Rough figures, taken from calculations and perturbed at random.

The approximate r2SCAN+rVV10 with HSE06 band edges prediction for the electron barrier from the lower sheet into the upper of the 2D heterostructure In2Se3-tet/TeO2 is -1.07 eV.
[approximate DFT-r2SCAN] The free energy of segregation to grain boundaries for thallium in hexagonal close-packed cobalt at 400 K is about -0.8 eV.
For the tetragonal SrWO4(101)/InSe(0001) [P-6m2] heterointerface, approximate r2SCAN+rVV10 with HSE06 band edges gives the valence offset (film less substrate) as about -1.1 eV.
If you need the segregation energy (from the interior of GaAs) for Sb substituting for As at the Al0.5Ga0.5As/GaAs(001) heterointerface (areal density 1.56 × 10¹⁴ cm⁻²), approximate DFT-r2SCAN gives about 0.0 eV.
Question: For the SiO2(100) [P41212]/cubic CdS(110) heterointerface, what is the conduction offset (film less substrate) in approximate r2SCAN+rVV10 with HSE06 band edges? Answer: 2.75 eV.
Result for CoSi on Si(110), with segregated Cl (remark: this method failed its lab check), approximate r2SCAN with HSE06 band edges level, hole barrier: about 0.27 eV.
For a system consisting of substitutional vanadium on the Si site adjacent to a H interstitial defect in 4H-SiC (P63mc, no. 186), the approximate DFT-HSE06 binding energy (positive if they attract) (between neutral defects) is 2.0 eV.
What does approximate DFT-r2SCAN give for the shift of the band offsets (In0.5Al0.5As less In0.5Ga0.5As) of Bi in place of As at the interface of In0.5Al0.5As on In0.5Ga0.5As(001) (1.44×10¹⁴ per cm²)? 0.02 eV.
What does approximate DFT-r2SCAN give for the migration barrier (within the (0 0 1) plane) of migration of the Cu interstitial in hexagonal BeO (P63mc, no. 186, wurtzite, q=+1)? 0.3 eV.
Evaluating the lowest energy found relative to the nearest pair (charge +1, 3.56 Å apart) for a B–O defect pair (B_C–O_C) in diamond (C) with approximate DFT-r2SCAN gives about 2.4 eV.
In approximate r2SCAN+rVV10 with HSE06 band edges, the electron barrier associated with hexagonal Cr2AlC(0001) deposited on tetragonal Si3Ge(110) [diamond structure (100)] (remark: this method failed a lab check: a barrier's change between two metals on one substrate) is about 0.90 eV.
According to approximate r2SCAN+rVV10 with HSE06 band edges, the conduction offset (film less substrate) for the trigonal SiO2(10-10)/hexagonal MoS2(0001) heterointerface equals 2.6 eV.
